Output of a DFT surrogate for possibly hypothetical materials (not calculations)

Rh(111) on SrHfO3(001) (orthorhombic perovskite structure) / ML-r2SCAN+rVV10 with HSE06 band edges / electron barrier: 2.48 eV
Ta2O5 (110) (B-type pentoxide structure)–NiAl (110) interface / ML-r2SCAN+rVV10 with HSE06 band edges / electron barrier: 1.41 eV